Estimated by a model fitted to DFT

HfZrO4 [Pc], Mg on Hf's site next to O on Zr's site, an ordered alloy by ML-HSE06 (remark: shallow levels aren't counted) -> ε(+1/0) referenced to the valence band edge 1 eV
4H-SiC [P63mc], Sn on C's site next to Y on Si's site by ML-predicted HSE06 (remark: shallow levels aren't counted) -> thermodynamic charge transition level (+1/0) from the valence band 1.04 eV